Estimated by a model fitted to DFT

cubic Sc$_2$O$_3$, pair made of selenium substituting for oxygen and tellurium substituting for oxygen | ML-predicted HSE06 hybrid DFT | E$_b$ (> 0 is attractive) for Se$_{O}^{0}$ + Te$_{O}^{2+}$ -> (Se$_{O}$–Te$_{O}$)$^{2+}$: 1.21 eV
ZrO2 (space group P42/nmc), Au migration by the interstitial mechanism, tetragonal, charge +1 | ML-estimated r2SCAN meta-GGA | migration barrier: 1.67 eV
4H-SiC (space group P6$_3$mc, No. 186), interstitial tungsten diffusion, 4+ charge state | ML-predicted r2SCAN meta-GGA | migration barrier: 2.26 eV
C (space group Fd-3m), Al on C's site next to Ga on C's site | ML-predicted HSE06 hybrid DFT (remark: shallow levels aren't counted) | ε(+/0) − E$_v$: 0.74 eV
monoclinic HfO$_2$, pair made of aluminum substituting for hafnium and the potassium interstitial | ML-HSE06 hybrid DFT | E$_b$ (> 0 is attractive) for E$_F$ at the CBM: 0.75 eV
β-Si3N4 (space group P63/m), C on N's site next to Ga on Si's site | ML-estimated HSE06 hybrid DFT | E$_b$ (> 0 is attractive) for C$_{N}^{0}$ + Ga$_{Si}^{-}$ -> (C$_{N}$–Ga$_{Si}$)$^{-}$: -0.05 eV
InGaZnO4 (space group P2/m), Zn on Ga's site next to a vacancy of Zn, an ordered alloy | ML-HSE06 hybrid DFT | E$_b$ (> 0 is attractive) for neutral pair from neutral constituents: 1.27 eV
GaN, pair made of indium substituting for gallium and niobium substituting for gallium | ML-predicted HSE06 hybrid DFT | E$_b$ (> 0 is attractive) for In$_{Ga}^{0}$ + Nb$_{Ga}^{2+}$ -> (In$_{Ga}$–Nb$_{Ga}$)$^{2+}$: 0.09 eV
zinc-blende SiGe (space group F-43m), Sr on Si's site next to a vacancy of Si, an ordered alloy | ML-HSE06 hybrid DFT | E$_b$ (> 0 is attractive) for Sr$_{Si}^{-}$ + V$_{Si}^{-}$ -> (Sr$_{Si}$–V$_{Si}$)$^{2-}$: 1.2 eV
zinc-blende BN, pair made of arsenic substituting for nitrogen and zirconium substituting for boron | ML-estimated HSE06 hybrid DFT | E$_b$ (> 0 is attractive) for neutral pair from neutral constituents: 0.17 eV
α-SnO (space group P4/nmm, No. 129), pair made of carbon substituting for tin and cadmium substituting for tin | estimated HSE06 hybrid DFT (remark: shallow levels aren't counted) | ε(2+/0) − E$_v$: 0.07 eV
GaSb, pair made of a gallium-on-antimony antisite and the copper interstitial | ML-estimated HSE06 hybrid DFT (remark: shallow levels aren't counted) | E$_c$ − ε(0/−): 0.71 eV
Si2N2O (space group Cmc21), vacancy of N next to interstitial Li | ML-HSE06 hybrid DFT | E$_b$ (> 0 is attractive) for V$_{N}^{+}$ + Li$_{i}^{+}$ -> (V$_{N}$–Li$_{i}$)$^{2+}$: -0.39 eV
zinc-blende ZnS, pair made of lutetium substituting for zinc and the nitrogen interstitial | ML-estimated HSE06 hybrid DFT | E$_b$ (> 0 is attractive) for E$_F$ at the CBM: 0.83 eV
hexagonal La$_2$O$_3$ (space group P$\bar{3}$m1, No. 164), interstitial nickel diffusion, 1+ charge state | surrogate HSE06 hybrid DFT | migration barrier: 0.76 eV
tungstenite (WS$_2$) (space group P6$_3$/mmc, No. 194), pair made of silicon substituting for tungsten and a tungsten-site vacancy | ML-predicted HSE06 hybrid DFT (remark: shallow levels aren't counted) | ε(0/−) − E$_v$: 0.25 eV
rhombohedral LaAlO$_3$ (space group R$\bar{3}$c, No. 167), interstitial silicon diffusion, neutral charge state | ML-estimated r2SCAN meta-GGA | migration barrier: 1.35 eV
α-Al2O3 (space group R-3c), vacancy of Al next to interstitial C | estimated HSE06 hybrid DFT | E$_b$ (> 0 is attractive) for E$_F$ at the VBM: 2.04 eV
Ge (space group Fd-3m), K migration by the interstitial mechanism, diamond-cubic, charge +1 | ML-estimated r2SCAN meta-GGA | migration barrier: 1.31 eV
HfZrO$_4$ (space group Pc, No. 7), pair made of manganese substituting for hafnium and strontium substituting for hafnium, ordered mixed crystal | ML-estimated HSE06 hybrid DFT (remark: shallow levels aren't counted) | ε(+/0) − E$_v$: 0.89 eV
alpha-quartz GeO2 (space group P3121), Cd on Ge's site next to Li on Ge's site | ML-HSE06 hybrid DFT | E$_b$ (> 0 is attractive) for neutral pair from neutral constituents: 2.74 eV
cassiterite (SnO$_2$), pair made of beryllium substituting for tin and scandium substituting for tin | ML-HSE06 hybrid DFT (remark: shallow levels aren't counted) | ε(2−/3−) − E$_v$: 2.23 eV
alpha-quartz SiO$_2$, pair made of arsenic substituting for oxygen and the potassium interstitial | ML-HSE06 hybrid DFT (remark: shallow levels aren't counted) | ε(0/2−) − E$_v$: 7.16 eV
bulk 2H-MoS$_2$ (space group P6$_3$/mmc, No. 194), interstitial fluorine diffusion, 1+ charge state | ML-estimated r2SCAN meta-GGA | migration barrier: 1.27 eV